Machine-learning estimates, not calculations

wurtzite gallium(III) nitride (P63mc), Be-Ba pair (Be_i–Ba_Ga); surrogate hybrid DFT (HSE06) (remark: shallow levels aren't counted); transition level below conduction band (+2/+1) 3.01 eV
monoclinic zirconium dioxide (P21/c), Sr-Lu pair (Sr_Zr–Lu_Zr); surrogate hybrid DFT (HSE06) (remark: shallow levels aren't counted); transition level below conduction band (0/-1) 4.38 eV